Predictions of a model fitted to DFT for possibly hypothetical materials (not calculations)

When the (110) Ni7Rh surface in Fm-3m, no. 225 is calculated with ML-r2SCAN, the azimuthally averaged tensile surface stress is 2.01 N/m.

When the (111) La10Sc3Ga3Ag4Rh3 surface in Pmm2, no. 25 is calculated with ML-r2SCAN, the azimuthally averaged tensile surface stress is 0.73 N/m.